Rough figures, taken from calculations and perturbed at random.

Density functional theory with approximate r²SCAN+rVV10 with HSE06 band edges puts the valence-band edge of the film above that of the substrate for R-3m BaSiF6(11-20) on R-3m RbDyO2(0001) (remark: 4f levels left out) at -8.15 eV.
In the case of Ga migration by the vacancy mechanism in CoSi2 (Fm-3m, fluorite-type, on Co's site, paired with a vacancy of Co), the maximum E_saddle among steps that move the dopant from approximate r2SCAN is 3.3 eV.
In the approximate HSE06 description of the C-Cu pair (C_O–Cu_i) in baddeleyite-type HfO2 (remark: the host may rearrange around C_O–Cu_i(-3); a level of C_O–Cu_i may be missing), the trap depth Ec − Et (-/3-) is 0.32 eV.
When Si0.8125Ge0.1875/Si on Si(110) is treated with approximate HSE06 + SOC, the valence-band edge of the first layer above that of the second layer is about 0.30 eV.
For Cd0.25Mg0.75S0.625Se0.375/In0.5Ga0.5As on InP(110) (remark: this method failed a lab check: barrier for electrons), approximate HSE06 + SOC gives the conduction-band edge of the second layer above that of the first layer as -0.76 eV.
What does approximate r2SCAN give for the energy of segregation per defect of a (10-14) grain boundary in Ru, second form, with S in hole 3? about -2.71 eV.
For the vacancy-H pair (V_Si–H_i) in zinc-blende Si0.5Ge0.5 (F-43m, ordered alloy), the binding energy Eb (energy cost of separating the pair) for neutral pair from neutral constituents at the approximate HSE06 level of theory is about 1.87 eV.
In this work, the energy of segregation from the bulk for Sn for Ge in the film (site 1, with 1 Ti and 4 Ge as neighbours) at a contact of amorphous Ti0.33(Si,Ge)0.67 on Si0.5Ge0.5, sample 2 at the approximate r²SCAN (VASP, unrelaxed, k points: 4, spin orbit: False) level is -0.17 eV.
The entry for Ru2Si on top of AlGaAs2(110) (remark: this method failed a lab check: a barrier's change between two contacts on one III–V crystal; this method failed a lab check: a barrier's change between two nitrides or other such compounds on Si or Ge) records the approximate r²SCAN with HSE06 band edges Schottky barrier to the valence band as 1.28 eV.
This section concerns Pd migration by the vacancy mechanism in Nb (Im-3m, bcc, on Nb's site, paired with a vacancy of Nb), whose solute–vacancy binding energy Eb (Eb > 0 for attraction) in approximate r2SCAN is about 0.3 eV.
In the approximate HSE06 description of the N-N pair (N_C–N_i) in 4H-SiC (remark: N_i can rearrange into a lower defect), the binding energy Eb (energy cost of separating the pair) for neutral pair from neutral constituents is 2.14 eV.
In the case of Nb migration by the vacancy mechanism in Ag (Fm-3m, fcc, on Ag's site, paired with a vacancy of Ag), the Arrhenius activation energy for diffusion from approximate r2SCAN is about 1.64 eV.
